Mg2BO3F (space group R-3c)
functional: ML-r²SCAN shifted to the HSE06 gap
refractive index at 589 nm (across c): 1.56